Neural-network predictions for materials that may not exist.

ordered LiAl0.6In0.4Te2 (#82) by ML-B3LYP => static εr 8.2
LaGdIn2O6 (Pmn21) by ML-r2SCAN+rVV10 => static εr 22.8
Sr6LaIn2As7 (P1) by ML-HSEsol => static εr 18.1
Co3Ga4V6O24 (#1) by ML-r2SCAN+U and HSE06 => static εr 11.2
NiVO(AsO4) (#62) by ML-r2SCAN+U and HSE06 => static εr 9.5
Ba14NbICl14O9 (#150) by ML-r2SCAN and r2SCAN+rVV10 => static εr 9.8
CaMgTiNiF12 (#2) by ML-r2SCAN+U, with HSE06's ε∞ => static εr 6.6
ordered BeSi0.6Sn0.4F6 (#148) by ML-r²SCAN => static εr 4.26
Cd2As3F (#31) by ML-r²SCAN => static εr 13.7
KLiThBr6 (#147) by ML-r²SCAN => static εr 7.3
germanium selenide (GeSe) (#62) by ML-r2SCAN and r2SCAN+rVV10 => static εr 19.0
K6Co2WCl14 (#2) by ML-r2SCAN+U and HSE06 => static εr 6.7
KNaTi2O5 (#14) by ML-r²SCAN => static εr 14.3
LaAgSe2 (#14) by ML-r2SCAN and r2SCAN+rVV10 => static εr 18.7
Ag2Zn(NO3)4 (#2) by ML-r2SCAN and HSE06 => static εr 6.7
B8PSe3S4 (#6) by ML-B3LYP => static εr 6.51
Cs3Ga6H12Se4Br (P63mc) by ML-r²SCAN => static εr 6.7
Al32O47 (C2) by ML-r²SCAN => static εr 9.1
lutetium metaphosphate (LuP3O9) (#20) by ML-r²SCAN => static εr 6.12
Au2CdSiSe4 (#31) by ML-r²SCAN => static εr 10.8
HfTeO4 (#4) by ML-r²SCAN => static εr 19.6
RaCu2O4 (#128) by ML-r2SCAN+U and HSE06 => static εr 8.9
Zn5OS4 (I-4m2) by ML-r2SCANh => static εr 8.9
RbLa2Y2Tl3Se8 (#10) by ML-r2SCAN and r2SCAN+rVV10 => static εr 18.0